Estimated by a model fitted to DFT

| Crystal | Space group | System | Functional | Remark | Result |
|---|---|---|---|---|---|
| monoclinic ordered Hf₀.₅Zr₀.₅O₂ | Pc, no. 7 | In(Zr)-Sr(Hf) associate, ordered alloy phase | ML-HSE06 | shallow levels aren't counted | transition level above valence band (-1/-3) 1.51 eV |
| tetragonal rutile tin dioxide | - | Sb(Sn)-Ti(Sn) associate | ML-estimated HSE06 | shallow levels aren't counted | transition level below conduction band (+2/+1) 2.76 eV |
| bcc molybdenum | Im-3m, no. 229 | Vac(Mo)-mediated Zn(Mo) diffusion | ML-r2SCAN | - | migration barrier 1.52 eV |
| zinc-blende ZnSe | F-43m, no. 216 | interstitial P diffusion, singly negative | surrogate r2SCAN | - | migration barrier 0.83 eV |